Ti2Ag8Sn5GePd2 (space group I-4m2) by ML-r2SCAN → free-carrier plasma frequency 3.1 eV
a-Al2O3/Nb3In interface by ML-r2SCAN (remark: a learned potential made the glass; this method failed a lab check) → metal gate effective work function 4.0 eV